Estimated by a model fitted to DFT

When a film of tetragonal MgSiAs2(101) on SnSe(010) (Cmcm) is calculated with ML-predicted r²SCAN+rVV10, the work of separation is 0.52 J/m².
When a film of rhombohedral Ba3As2O8(01-12) on tetragonal AlGaAs2(112) [zincblende (110)] is calculated with ML-predicted r²SCAN+rVV10, the work of separation is 1.12 J/m².
We ran ML-predicted r²SCAN+rVV10 on a film of cubic K(110) on cubic PtIn2(111) and found that its work of separation is 0.92 J/m².
When a film of cubic CaO(100) on rhombohedral BaGeF6(01-12) is calculated with ML-predicted r²SCAN+rVV10, the work of separation is 0.45 J/m².
When B-terminated ScB2(11−21) covered by Co(0001) is calculated with ML-predicted r²SCAN+rVV10 (remark: this method has passed no lab check, and failed one on pairs that react), the work of separation is 4.62 J/m².
When a film of hexagonal AuSn(0001) on trigonal PtS2(0001) is calculated with ML-predicted r²SCAN+rVV10 (remark: this method failed a lab check: work of separation), the work of separation is 0.59 J/m².
We ran ML-predicted r²SCAN+rVV10 on SrO(110) covered by Cd(0001) (remark: this method failed a lab check: a work of adhesion's change between two substrates) and found that its work of separation is 1.07 J/m².
When P63/mmc VP(10-10) on Cmcm TaB(001) is calculated with ML-predicted r²SCAN+rVV10, the work of separation is 3.12 J/m².
We ran ML-predicted r²SCAN+rVV10 on a film of tetragonal CuAu(101) on cubic YNi2(111) and found that its work of separation is 3.4 J/m².
We ran ML-predicted r²SCAN+rVV10 on a film of tetragonal Pa(110) on cubic CaF2(111) (remark: this method failed a lab check: work of separation) and found that its work of separation is 0.83 J/m².
When a film of orthorhombic Cu2GeTe3(101) on hexagonal YGa2(11-20) is calculated with ML-predicted r²SCAN+rVV10, the work of separation is 1.69 J/m².
We ran ML-predicted r²SCAN+rVV10 on a film of tetragonal Co2B(110) on tetragonal CoPt(101) and found that its work of separation is 3.83 J/m².